Predictions of a model fitted to DFT (not calculations).

When the (10-2) surface of Ni3Te4 [C2/m] is calculated with ML-r2SCAN, the r²SCAN adsorption energy of N is 2.09 eV.